Surrogate-model predictions

At the ML-r2SCAN+rVV10 level, Fm-3m PaN(111) on a F-43m SiC(100) substrate (remark: this method failed a lab check: work of separation) shows an interface separation energy of 5.37 J m⁻².

At the ML-r2SCAN+rVV10 level, P6_3/mmc CuS(0001) on a Pnma NiSi(011) substrate shows an interface separation energy of 1.79 J m⁻².

According to ML-r2SCAN+rVV10, Pnma PtSi(100) on a Pnma Co2Si(001) substrate has an interface separation energy of 3.75 J m⁻².

According to ML-r2SCAN+rVV10, Fm-3m LiF(100) on P42/mnm TiO2(100) has an interface separation energy of 0.26 J m⁻².